Within ML-r2SCAN+rVV10, V2PS10 (P2_12_12) is found to have an estimated change in the smallest direct energy gap per unit volumetric strain of 0.82 eV. Within ML-r2SCAN, NaBO2 (I-42d) is found to have an estimated change in the smallest direct energy gap per unit volumetric strain of -9.98 eV. CrH2P3S10 (P2_1/c) was studied in ML-r2SCAN+U, where its estimated change in the smallest direct energy gap per unit volumetric strain equals 0.17 eV. SrTeSe3 (P2_1/m) was studied in ML-r2SCAN+rVV10, where its estimated change in the smallest direct energy gap per unit volumetric strain equals 0.58 eV.